Surrogate-model predictions

Fd-3m Bi2Sn2O7(110) on Cmcm CaPtO3(110) was studied in ML-estimated r2SCAN+rVV10, where its separation work equals 1.16 J/m².

CoSi2(111) covered by Pm(0001) was studied in ML-estimated r2SCAN+rVV10, where its separation work equals 4.05 J/m².

YAlO3(001) covered by VH2(110) was studied in ML-estimated r2SCAN+rVV10 (remark: this method failed a lab check: work of separation), where its separation work equals 1.75 J/m².

Within ML-estimated r2SCAN+rVV10, Im-3m Mo(110) on F-43m ScNiBi(110) (remark: this method failed a lab check: work of separation) is found to have a separation work of 3.45 J/m².

Within ML-estimated r2SCAN+rVV10, PtSi(101) covered by Cu(100) is found to have a separation work of 2.96 J/m².

Within ML-estimated r2SCAN+rVV10, ZrOS(110) covered by YGe3(010) (remark: this method failed a lab check: work of separation) is found to have a separation work of 1.65 J/m².

Within ML-estimated r2SCAN+rVV10, P-3m1 PtTe2(0001) on P63/mcm Zr5Al3C(0001) is found to have a separation work of 2.06 J/m².

InAs(110) covered by CoSi(100) was studied in ML-estimated r2SCAN+rVV10 (remark: this method failed a lab check: work of separation), where its separation work equals 1.3 J/m².

Within ML-estimated r2SCAN+rVV10, Mg2Ge(110) covered by LaSe(100) (remark: this method failed a lab check: work of separation) is found to have a separation work of 1.22 J/m².

ZnCr2O4(100) covered by WC(10-10) was studied in ML-estimated r2SCAN+rVV10 (remark: this method failed a lab check: work of separation), where its separation work equals 1.88 J/m².

Within ML-estimated r2SCAN+rVV10, Pm-3m HfIr3(100) on P-3m1 Ti2O(0001) is found to have a separation work of 6.89 J/m².

Within ML-estimated r2SCAN+rVV10, Pm-3m LaZn(110) on Ia-3 Lu2O3(110) (remark: this method failed a lab check: work of separation) is found to have a separation work of 2.14 J/m².

Within ML-estimated r2SCAN+rVV10, CaMgC2O6(10-14) covered by LaPb3(100) (remark: this method failed a lab check: work of separation) is found to have a separation work of 0.7 J/m².

Within ML-estimated r2SCAN+rVV10, ScNi2(111) covered by NbAs(001) is found to have a separation work of 4.3 J/m².

Within ML-estimated r2SCAN+rVV10, NiTe2(0001) covered by MgPd(111) is found to have a separation work of 1.72 J/m².

Within ML-estimated r2SCAN+rVV10, SiO2(100) (P43212) covered by Ge4As2Te7(0001) is found to have a separation work of 1.22 J/m².

Within ML-estimated r2SCAN+rVV10, TaC(100) covered by ThNi2(10-10) is found to have a separation work of 3.05 J/m².

BaAg5(10-10) covered by MnPt(101) was studied in ML-estimated r2SCAN+rVV10, where its separation work equals 2.19 J/m².

Ge(110) covered by TaB2(10-11) was studied in ML-estimated r2SCAN+rVV10 (remark: this method failed a lab check: work of separation), where its separation work equals 1.99 J/m².

Within ML-estimated r2SCAN+rVV10, Ac(111) covered by Pd7Se4(010) is found to have a separation work of 3.04 J/m².

CaMoO4(001) covered by Sr3SiO(010) was studied in ML-estimated r2SCAN+rVV10, where its separation work equals 1 J/m².

Within ML-estimated r2SCAN+rVV10, CuScO2(10-10) covered by NbRu(101) (remark: this method failed a lab check: work of separation) is found to have a separation work of 1.87 J/m².

Within ML-estimated r2SCAN+rVV10, Ccce AuSn4(010) on Fm-3m MgO(100) (remark: this method failed a lab check: work of separation) is found to have a separation work of 0.39 J/m².

IrGe4(10-10) covered by Ag(100) was studied in ML-estimated r2SCAN+rVV10, where its separation work equals 1.67 J/m².